Estimated by a model fitted to DFT

{"compound": "BaAg5(0001) deposited on CaGa4O7(110)", "method": "ML-r²SCAN+rVV10", "remark": "this method failed a lab check: work of separation", "work of separation [J/m²]": 1.65}
{"compound": "LuPd(110) deposited on trigonal La2O3(0001)", "method": "ML-r²SCAN+rVV10", "remark": "this method failed a lab check: work of separation", "work of separation [J/m²]": 1.73}
{"compound": "Na(110) deposited on SrPd2(100)", "method": "ML-r²SCAN+rVV10", "work of separation [J/m²]": 1.18}
{"compound": "Al3Sc(111) on Hf-ended HfB2(0001) (aluminium diboride structure)", "method": "ML-r²SCAN+rVV10", "remark": "this method has passed no lab check, and failed one on pairs that react", "work of separation [J/m²]": 3.65}
{"compound": "Ca3AsN(110) deposited on K2PdCl6(111)", "method": "ML-r²SCAN+rVV10", "work of separation [J/m²]": 1.69}
{"compound": "ScGe(001) deposited on PtTe(0001)", "method": "ML-r²SCAN+rVV10", "work of separation [J/m²]": 1.09}
{"compound": "VN(100) deposited on MgSb2O6(001)", "method": "ML-r²SCAN+rVV10", "remark": "this method failed a lab check: work of separation", "work of separation [J/m²]": 3.1}
{"compound": "RuAl2(111) deposited on GaSb(110)", "method": "ML-r²SCAN+rVV10", "work of separation [J/m²]": 1.43}
{"compound": "Pnma PtSi(100) on P-3m1 Ge2As2Te5(0001)", "method": "ML-r²SCAN+rVV10", "remark": "this method failed a lab check: work of separation", "work of separation [J/m²]": 0.81}
{"compound": "P-3m1 Nd2O3(0001) on P42/mnm MnF2(100)", "method": "ML-r²SCAN+rVV10", "work of separation [J/m²]": 1.11}
{"compound": "LuIr2(100) deposited on Ca2Si(001)", "method": "ML-r²SCAN+rVV10", "remark": "this method failed a lab check: work of separation", "work of separation [J/m²]": 2.57}
{"compound": "WB2(10-12) deposited on MgO(100)", "method": "ML-r²SCAN+rVV10", "remark": "this method failed a lab check: work of separation", "work of separation [J/m²]": 1.51}
{"compound": "LaRu2(111) deposited on PrMg(110)", "method": "ML-r²SCAN+rVV10", "work of separation [J/m²]": 2.25}
{"compound": "TbMg(111) deposited on Rh2P(111)", "method": "ML-r²SCAN+rVV10", "work of separation [J/m²]": 3.18}
{"compound": "Nb3Se4(11-20) deposited on Co2FeAl(111)", "method": "ML-r²SCAN+rVV10", "work of separation [J/m²]": 2.06}
{"compound": "YF3(010) deposited on Cu2HgGeS4(110)", "method": "ML-r²SCAN+rVV10", "work of separation [J/m²]": 0.26}